- Sr2Sn (100)/KNdTe2 (10-14): ML-r2SCAN+rVV10 with HSE06 band edges (remark: 4f levels left out) VBO (Sr2Sn − KNdTe2) 1.4 eV
- KF (100)/PbF2 (111): ML-r2SCAN+rVV10 with HSE06 band edges VBO (KF − PbF2) -1.5 eV
- AlF3 (10-14)/LaOF (001): ML-r2SCAN+rVV10 with HSE06 band edges VBO (AlF3 − LaOF) -3.8 eV
- TeO3 (01-12)/AlGaN2 (010) [wurtzite (10-10)]: ML-r2SCAN+rVV10 with HSE06 band edges VBO (TeO3 − AlGaN2) -1.4 eV
- Ca4P2O (110)/hexagonal CuAlO2 (10-10), lattice match 2: ML-r2SCAN+rVV10 with HSE06 band edges VBO (Ca4P2O − CuAlO2) 2.5 eV
- Cmcm CaSO4(010) on P63mc ZnO(10-10): ML-r2SCAN+rVV10 with HSE06 band edges VBO (CaSO4 − ZnO) -1.6 eV
- P-43m Cu3VSe4(110) on C2/c CaAl4O7(11-1): ML-r2SCAN+rVV10 with HSE06 band edges VBO (Cu3VSe4 − CaAl4O7) 2.4 eV
- Ba2BiSbO6 (11-20)/Cu2ZnGeSe4 (101): ML-r2SCAN+rVV10 with HSE06 band edges VBO (Ba2BiSbO6 − Cu2ZnGeSe4) -1.2 eV